# Learned estimates of DFT results for known or invented materials

[ML-r2SCAN meta-GGA] Hf₂BeSrO₆ (Cm): vibrational contribution to the free energy at 50 K = 70.1 meV/atom
[ML-r2SCAN+rVV10] CuNb2F12 (P-1): vibrational contribution to the free energy at 50 K = 54.9 meV/atom
[ML-r2SCAN meta-GGA] CrSeF (C2): vibrational contribution to the free energy at 50 K = 42.4 meV/atom
[ML-r2SCAN meta-GGA] BaSb2O6 (P-1): vibrational contribution to the free energy at 50 K = 67.7 meV/atom
[ML-r2SCAN meta-GGA] CaZn2Co2AgAs (P-6m2): vibrational contribution to the free energy at 50 K = 27.5 meV/atom
[ML-r2SCAN meta-GGA] OsTl₂O₅ (Pnma): vibrational contribution to the free energy at 50 K = 51.9 meV/atom
[ML-r2SCAN meta-GGA] TaTi2In15Au12 (P4/mmm): vibrational contribution to the free energy at 50 K = 15.8 meV/atom
[ML-r2SCAN+rVV10] LaKGeS₄ (P2₁): vibrational contribution to the free energy at 50 K = 34.3 meV/atom